Surrogate-model predictions

| formula | theory | remark | work of separation [J/m²] |
|---|---|---|---|
| Fm-3m DyH2(111) on F-43m Li2AgSb(110) | ML-predicted r2SCAN+rVV10 | this method failed a lab check: work of separation | 1.17 |
| NdSe (100) on SrZnF4 (001) | ML-predicted r2SCAN+rVV10 | this method failed a lab check: work of separation | 1.1 |
| CuAl2-type Ta2Si (101)/Tl (0001) interface | ML-predicted r2SCAN+rVV10 | this method has passed no lab check, and failed one on pairs that react | 1.68 |
| Ba2HfS4 (110) on Ba2ZnSb2 (110) | ML-predicted r2SCAN+rVV10 | - | 0.69 |
| P42/mnm CrO2(101) on P42/nmc ZrO2(100) | ML-predicted r2SCAN+rVV10 | this method failed a lab check: work of separation | 1.87 |
| CoCr2O4 (110) on GdScO3 (001) | ML-predicted r2SCAN+rVV10 | - | 3.15 |
| Nb5N6 (0001) on Ir (111) | ML-predicted r2SCAN+rVV10 | - | 2.89 |
| TbAs (100) on LaYO3 (001) | ML-predicted r2SCAN+rVV10 | this method failed a lab check: work of separation | 1.05 |
| HfC (100) on fcc Co (111) | ML-predicted r2SCAN+rVV10 | - | 2.94 |
| Fe(110) on HfO2(110) (polar orthorhombic hafnia structure) | ML-predicted r2SCAN+rVV10 | this method failed a lab check: a work of adhesion's change between two substrates | 2.2 |
| Mg (0001) on CaZnF4 (101) | ML-predicted r2SCAN+rVV10 | this method failed a lab check: work of separation | 1.5 |
| δ-NbN (100) on TaNi2 (001) | ML-predicted r2SCAN+rVV10 | - | 3.67 |
| Ti5Si3 (10-11) on Ta (110) | ML-predicted r2SCAN+rVV10 | - | 4.22 |
| ScF3 (110) on CuInSe2 (110) | ML-predicted r2SCAN+rVV10 | - | 0.76 |
| Ir (110) on Ca3WO6 (010) | ML-predicted r2SCAN+rVV10 | this method failed a lab check: work of separation | 2 |
| P63/mmc Os(0001) on F-43m GaAs(111)B | ML-predicted r2SCAN+rVV10 | this method failed a lab check: work of separation | 2.66 |
| Pnma Ni3B(001) on Pm-3m FeCo(110) | ML-predicted r2SCAN+rVV10 | - | 4.48 |
| LaRu2 (100) on Pd7Se4 (100) | ML-predicted r2SCAN+rVV10 | - | 3.31 |
| Cr2AlC (0001) on SrCaGe (100) | ML-predicted r2SCAN+rVV10 | this method failed a lab check: work of separation | 1.29 |
| SrTl (111) on WS2 (0001) | ML-predicted r2SCAN+rVV10 | this method failed a lab check: work of separation | 1.01 |
| SrTiO3 (100) on BaSrTi2O6 (110) [perovskite (100)] | ML-predicted r2SCAN+rVV10 | - | 2.93 |
| Pmmn CuTe(001) on Fm-3m YSe(100) | ML-predicted r2SCAN+rVV10 | - | 1.06 |
| δ-NbN (100) on Co2Al9 (001) | ML-predicted r2SCAN+rVV10 | - | 2.24 |
| Fm-3m InTe(111) on Pmn21 TaIrTe4(001) | ML-predicted r2SCAN+rVV10 | - | 0.41 |
| Ac (111) on GaAs (111)B | ML-predicted r2SCAN+rVV10 | this method failed a lab check: work of separation | 2.24 |
| LuIr2 (100) on CaF2 (110) | ML-predicted r2SCAN+rVV10 | this method failed a lab check: work of separation | 1.2 |
| Y5Ge3 (10-10) on Sr2Ru3O10 (100) | ML-predicted r2SCAN+rVV10 | - | 4.76 |
| Hf5Ge3 (10-11) on In6S7 (001) | ML-predicted r2SCAN+rVV10 | this method failed a lab check: work of separation | 2.45 |
| rock salt-type KCl (110)/Re (0001) interface | ML-predicted r2SCAN+rVV10 | this method failed a lab check: a work of adhesion's change between two substrates | 0.45 |
| Pm-3m SrTiO3(110) on Cc Ga2Se3(010) | ML-predicted r2SCAN+rVV10 | - | 1.02 |
| Bi2O2Se (103) on tetragonal BaTiO3 (110) | ML-predicted r2SCAN+rVV10 | - | 1.07 |
| Ti2AlN (0001) on NbSe2 (0001) | ML-predicted r2SCAN+rVV10 | - | 3.09 |